Surrogate-model predictions

cubic YPo(100) deposited on A15 Nb₃Au(110) | surrogate r2SCAN+rVV10 | interface separation energy: 2 J m⁻²
Fm-3m YSe(100) on P42/mnm MnO2(100) | surrogate r2SCAN+rVV10 (remark: this method failed a lab check: work of separation) | interface separation energy: 2.9 J m⁻²
CuPd(110) on Ru-ended RuSi(111) (caesium chloride structure) | surrogate r2SCAN+rVV10 (remark: this method has passed no lab check, and failed one on pairs that react) | work of interfacial separation per unit area: 3.3 J m⁻²
bcc W(111) deposited on AuCu3-type TmIn₃(100) | surrogate r2SCAN+rVV10 | interface separation energy: 3.2 J m⁻²
P63/mmc Cr2AlC(0001) on Fm-3m Al(110) | surrogate r2SCAN+rVV10 | interface separation energy: 4.4 J m⁻²
tetragonal CoGa₃(100) deposited on cubic BaO(100) | surrogate r2SCAN+rVV10 (remark: this method failed a lab check: work of separation) | interface separation energy: 1 J m⁻²
perovskite CaSnO₃(001) deposited on antifluorite Na₂O(110) | surrogate r2SCAN+rVV10 | interface separation energy: 1.6 J m⁻²
P63/mcm Hf5Ge3(0001) on Pnma Ni2Ge(100) | surrogate r2SCAN+rVV10 | interface separation energy: 3.8 J m⁻²
fcc Ag(111) deposited on cubic CoSi₂(111) | surrogate r2SCAN+rVV10 | interface separation energy: 2.2 J m⁻²
CsCl-type SmRh(100) deposited on monoclinic LaTaO₄(011) | surrogate r2SCAN+rVV10 (remark: this method failed a lab check: work of separation) | interface separation energy: 1.6 J m⁻²
Cmcm VB(010) on P6/mmm NbB2(0001) | surrogate r2SCAN+rVV10 | interface separation energy: 5.8 J m⁻²
trigonal ZrTe₂(0001) deposited on fcc Rh(111) | surrogate r2SCAN+rVV10 | interface separation energy: 1.5 J m⁻²
α-Ti₃AlC₂(0001) deposited on rhombohedral InSe(0001) | surrogate r2SCAN+rVV10 (remark: this method failed a lab check: work of separation) | interface separation energy: 2.3 J m⁻²
orthorhombic Sr₂SnS₄(010) deposited on orthorhombic Ca₂Si(001) | surrogate r2SCAN+rVV10 | interface separation energy: 1 J m⁻²
rhombohedral Ni₃Se₂(101̄1) deposited on cubic LaPd₃(100) | surrogate r2SCAN+rVV10 | interface separation energy: 2.2 J m⁻²
Fm-3m Rh(110) on P63/mcm Zr5Ge3(0001) | surrogate r2SCAN+rVV10 | interface separation energy: 5.5 J m⁻²